potassium thallium fluoride (K3TlF4) (space group Amm2)
functional: ML-r2SCAN
highest polar longitudinal frequency: 331 cm-1

ScYLaNa3S6 (space group C2/m)
functional: ML-r2SCAN
highest polar longitudinal frequency: 337 cm-1

calcium manganese oxide (Ca5Mn8O13) (space group R3m)
functional: ML-r2SCAN+U and HSE06
highest polar longitudinal frequency: 585 cm-1

AsSb3S6 (space group P21/m)
functional: ML-r2SCAN+rVV10 and r2SCAN
highest polar longitudinal frequency: 361 cm-1

beryllium chloride (BeCl2) (space group Ibam)
functional: ML-r2SCAN and r2SCAN+rVV10
highest polar longitudinal frequency: 669 cm-1

zinc beryllium selenide (Zn3BeSe4) (space group I-42m)
functional: ML-r2SCAN+rVV10 and r2SCAN
highest polar longitudinal frequency: 493 cm-1

KGeNbO5 (space group Pna21)
functional: ML-r2SCAN
highest polar longitudinal frequency: 958 cm-1

K-Al-Sn compound KAlSn5 (space group C2)
functional: ML-r2SCAN
highest polar longitudinal frequency: 290 cm-1

strontium selenide (SrSe) (space group Fm-3m)
functional: ML-r2SCAN+rVV10 and r2SCAN
highest polar longitudinal frequency: 200 cm-1

CuMgGaTe3 (space group Cm)
functional: ML-r2SCAN and r2SCAN+rVV10
highest polar longitudinal frequency: 292 cm-1

AgSr2SbO6 (space group I4/m)
functional: ML-r2SCAN
highest polar longitudinal frequency: 693 cm-1

cesium cadmium bromide (CsCd5Br11) (space group C2/m)
functional: ML-r2SCAN and r2SCAN+rVV10
highest polar longitudinal frequency: 196 cm-1

barium gallium telluride (BaGa2Te4) (space group P4/nbm)
functional: ML-r2SCAN and r2SCAN+rVV10
highest polar longitudinal frequency: 230 cm-1

Cu2BaGeS4 (space group P3121)
functional: ML-r2SCAN
highest polar longitudinal frequency: 398 cm-1

UO2F2 (space group Pmc21)
functional: ML-r2SCAN+rVV10 and r2SCAN
highest polar longitudinal frequency: 1036 cm-1

KRaBO3 (space group P21/c)
functional: ML-r2SCAN
highest polar longitudinal frequency: 1332 cm-1